Output of a DFT surrogate for materials that may not exist (not calculations)

Formula & Space group & System & Method & Remark & Donor level (+/0) above E$_{v}$ [eV] \\
\hline
magnesium germanium nitride (MgGeN$_{2}$) & I$\bar{4}$2d & nitrogen-on-germanium antisite & ML-r²SCAN with HSE06 band edges & further charges may be stable & 2.18 \\
Ca2LaPaO6 & R3 & Pt on Ca's site & ML-r²SCAN with HSE06 band edges & further charges may be stable & 2.12 \\